ML estimates for materials that may not exist:

hexagonal K₄FeTe₃ (space group P6̄m2) | ML-DFT (r2SCAN) | estimated dE_g/d ln V 0.09 eV